Task: estimate the ML-r2SCAN result for K₃B₆O₁₀Br (space group R3m, #160) (300 K).
Answer: isotopically pure lattice thermal conductivity 2.0 W m-1 K-1

Q: What does ML-r2SCAN+rVV10 give for Sc₂CeK₂Se₆ (space group C2/m, #12) (temperature: 300)?
A: The direction-averaged phonon thermal conductivity of the isotopically pure crystal at room temperature from the Boltzmann transport equation with r2SCAN is 2.2 W m-1 K-1.

Q: What does ML-r2SCAN give for SrZnUO5 (space group C2/c) (at 300 K)?
A: The isotopically pure lattice thermal conductivity is 2.7 W m-1 K-1.

Task: estimate the ML-r2SCAN+rVV10 result for SnLu₂K₂S₆ (space group C2/m, #12) (300 K).
Answer: isotopically pure lattice thermal conductivity 2.6 W m-1 K-1

Task: estimate the ML-r2SCAN+rVV10 result for Sc₂MnBaS₅ (space group Pmc2₁, #26).
Answer: direction-averaged phonon thermal conductivity of the isotopically pure crystal at room temperature from the Boltzmann transport equation with r2SCAN 1.8 W m-1 K-1

Q: What does ML-r2SCAN give for BaSiTeO₆ (space group P312, #149)?
A: The direction-averaged phonon thermal conductivity of the isotopically pure crystal at room temperature from the Boltzmann transport equation with r2SCAN is 9 W m-1 K-1.

Q: What does ML-r2SCAN+rVV10 give for HgAg₂SiTe₃Se (space group P1, #1) (temperature: 300)?
A: The direction-averaged phonon thermal conductivity of the isotopically pure crystal at room temperature from the Boltzmann transport equation with r2SCAN is 0.3 W m-1 K-1.

Task: estimate the ML-r2SCAN+U result for GeFeCrO4 (space group Imma) (at 300 K).
Answer: isotopically pure lattice thermal conductivity 21 W m-1 K-1

Task: estimate the ML-r2SCAN result for HfCa₄N₄ (space group P-1, #2) (300 K).
Answer: isotopically pure lattice thermal conductivity 6 W m-1 K-1

Task: estimate the ML-r2SCAN result for K2TiIn2Bi8N12 (space group P63mc) (temperature: 300).
Answer: direction-averaged phonon thermal conductivity of the isotopically pure crystal at room temperature from the Boltzmann transport equation with r2SCAN 2.8 W m-1 K-1

Q: What does ML-r2SCAN give for ordered CuAlSe₀.₅S₁.₅ (space group C2/c, #15) (300 K)?
A: The isotopically pure lattice thermal conductivity is 5 W m-1 K-1.

Q: What does ML-r2SCAN give for ZnSnO₃ (space group C2/c, #15) (300 K)?
A: The isotopically pure lattice thermal conductivity is 7 W m-1 K-1.

Q: What does ML-r2SCAN give for AgLaCaSe₃ (space group Pnma, #62)?
A: The direction-averaged phonon thermal conductivity of the isotopically pure crystal at room temperature from the Boltzmann transport equation with r2SCAN is 1.0 W m-1 K-1.

Q: What does ML-r2SCAN+rVV10 give for germanium monotelluride (GeTe) (space group R3m, #160) (300 K)?
A: The isotopically pure lattice thermal conductivity is 4 W m-1 K-1.

Task: estimate the ML-r2SCAN result for Ba2CoAs2 (space group Ibam).
Answer: direction-averaged phonon thermal conductivity of the isotopically pure crystal at room temperature from the Boltzmann transport equation with r2SCAN 1.7 W m-1 K-1

Q: What does ML-r2SCAN+rVV10 give for BeMg₃Te₄ (space group I-42m, #121) (temperature: 300)?
A: The direction-averaged phonon thermal conductivity of the isotopically pure crystal at room temperature from the Boltzmann transport equation with r2SCAN is 14 W m-1 K-1.